# Approximate values from a learned model for known or invented materials (not simulated directly)

Task: estimate the ML-r2SCAN with HSE06 band edges result for a Mg antisite on the In site in Mg<sub>3</sub>In<sub>2</sub>As<sub>4</sub> (space group #15) (remark: further charges may be stable).
Answer: acceptor ionization energy (0/−) 0.00 eV

Q: What does ML-DFT-HSE06 give for a La-on-Sr substitution in SrO (space group #29) (remark: further charges may be stable)?
A: The ε(+/0) − E<sub>v</sub> is 4.23 eV.

Task: estimate the ML-r2SCAN+rVV10 with HSE06 band edges result for P63/mcm Nb5N6(10-10) on Pnnm CaCl2(010) (remark: this method failed a lab check).
Answer: n-type Schottky barrier height 2.41 eV

Task: estimate the ML-DFT-r2SCAN result for TiSi<sub>6</sub>N<sub>4</sub> (space group #1).
Answer: E<sub>f</sub> -0.85 eV/atom

Q: What does ML-r2SCAN with HSE06 band edges give for O vacancy in Sr2CdO3 (space group Pnma) (in the growth that favours it most) (remark: further charges may be stable)?
A: The energy of defect formation with the Fermi level at the gap centre is 0.67 eV.

Task: estimate the ML-r2SCAN+rVV10 result for La<sub>6</sub>Cr<sub>2</sub>ON (space group #225).
Answer: E<sub>f</sub> -0.86 eV/atom

Q: What does ML-r2SCAN and HSE06 give for BaAgF<sub>6</sub> (space group #2)?
A: The static relative permittivity is 9.6.

Task: estimate the ML-HSE06+SOC result for the junction between ZnCdSe (Zn content 50%) and InAlAs (In content 50%) (substrate: InP(001)) (remark: this method failed a lab check).
Answer: conduction band offset E<sub>c</sub>(In<sub>0.5</sub>Al<sub>0.5</sub>As) − E<sub>c</sub>(Zn<sub>0.5</sub>Cd<sub>0.5</sub>Se) 0.32 eV

Task: estimate the ML-RPBE result for the (111) surface of Fe<sub>6</sub>CoGe (space group #123).
Answer: RPBE-calculated adsorption energy E<sub>ads</sub> for OH -0.64 eV

Task: estimate the ML-r2SCAN+rVV10 result for Rb<sub>3</sub>CaCe<sub>3</sub>S<sub>8</sub> (space group #67).
Answer: bulk modulus B<sub>0</sub> 38.3 GPa

Q: What does ML-DFT-r2SCAN give for V dissolved in Al at 600 K?
A: The intergranular segregation free energy is -0.22 eV.

Q: What does ML-r2SCAN with HSE06 band edges give for the GaN(0001)–PtBi interface (remark: this method failed a lab check)?
A: The n-type Schottky barrier height is 0.87 eV.

Task: estimate the ML-r2SCAN with HSE06 band edges result for Be4B on Ge(111) (remark: this method failed a lab check).
Answer: n-type Schottky barrier height 0.54 eV

Task: estimate the ML-DFT-r2SCAN result for SrVCdBiO<sub>6</sub> (space group #123).
Answer: estimated VBM–CBM gap 2.54 eV

Task: estimate the ML-DFT-r2SCAN result for a dilute Mo solute in fcc As.
Answer: solution enthalpy referenced to the pure solute element 0.58 eV

Task: estimate the ML-DFT-r2SCAN result for Ti<sub>3</sub>V<sub>3</sub>Cu<sub>7</sub>Pd<sub>7</sub> (space group #115).
Answer: bulk modulus B<sub>0</sub> 166 GPa